# Properties predicted by machine learning for real and hypothetical materials (not simulated directly)

With ML-r2SCAN+rVV10, we obtain for monolayer MoSSe (Se side down) on RhTe2 a unrelaxed work of separation of 0.32 J/m².